{"formula": "hexagonal CaMg₂(SO₄)₃", "sg": "P6₃/m", "xc": "ML-r2SCAN and HSE06", "static εr": 6.52}
{"formula": "monoclinic TaCu₂Te₆", "sg": "C2/m", "xc": "ML-r2SCAN+rVV10", "E_form [eV per atom]": -0.16}
{"formula": "W₂B/3C-SiC (001) interface", "xc": "ML-r²SCAN", "specific interfacial energy [J m⁻²]": 2.59}
{"formula": "orthorhombic Sc₂RhCr", "sg": "Amm2", "xc": "ML-r²SCAN", "E_form [eV per atom]": -0.42}
{"formula": "In₀.₃₇₅Ga₀.₆₂₅As₀.₃₇₅Sb₀.₆₂₅/AlAs₁₋ₓPₓ (x = 0.5), pseudomorphic on AlAs₀.₆₈₇₅Sb₀.₃₁₂₅(001)", "xc": "ML-HSE06 + spin-orbit coupling", "remark": "this method failed a lab check", "valence band lineup (In₀.₃₇₅Ga₀.₆₂₅As₀.₃₇₅Sb₀.₆₂₅ measured from AlAs₀.₅P₀.₅) [eV]": 1.30}
{"formula": "ScZrRh2", "sg": "I4/mmm", "case": "(112) surface", "xc": "ML-r²SCAN", "specific surface energy [J m⁻²]": 1.55}
{"formula": "orthorhombic TlLaHfSe₄", "sg": "Pnma", "case": "(001) slab", "xc": "ML-RPBE", "ΔE_H (RPBE) [eV]": 1.15}
{"formula": "tetragonal YMg₂", "sg": "I4/mmm", "case": "(112) slab", "xc": "an ML model of the study of adsorption in HSE06 (starting from r2SCAN's structures)", "HSE06 adsorption energy of H [eV]": -0.94}
{"formula": "tetragonal Ni₃Pd₄Sn", "sg": "I4/mmm", "case": "(114) slab", "xc": "an ML model of the study of adsorption in HSE06 (starting from r2SCAN's structures)", "OH adsorption energy (HSE06) [eV]": 0.05}
{"formula": "tetragonal La₃Ni₂As₂O₃", "sg": "I4/mmm", "xc": "ML-r²SCAN", "estimated bandgap energy [eV]": 0.00}
{"formula": "Sc₂S₃ (001) (Fddd)/CaUO₄ (11-20) (R-3m)", "xc": "ML-r2SCAN+rVV10 with HSE06 band edges", "valence band lineup (Sc₂S₃ measured from CaUO₄) [eV]": 2.02}
{"formula": "tetragonal LiIn₃As₂Se₂", "sg": "P-4m2", "xc": "ML-r2SCAN and r2SCAN+rVV10", "static εr": 11.4}
{"formula": "LaRh₂/CdS (0001) interface", "xc": "ML-r2SCAN with HSE06 band edges", "remark": "this method failed a lab check", "n-SBH [eV]": -0.39}
{"formula": "W9Re2N18", "sg": "P-62m", "case": "(10-10) surface", "xc": "an ML model of the study of adsorption in HSE06+D4 (starting from r2SCAN+rVV10's structures)", "S adsorption energy (HSE06+D4) [eV]": -2.44}
{"formula": "amorphous Sb-Te-Se-Si (20 at.% Te, 16 at.% Se and 7 at.% Si, balance Sb)", "xc": "ML-r2SCAN+D3", "remark": "a learned potential made the glass", "estimated electronic gap not counting tail states [eV]": 1.04}
{"formula": "Ac4SbTe3", "sg": "I4/mmm", "xc": "ML-r²SCAN", "electrical resistivity at 300 K [uOhm cm]": 24.3}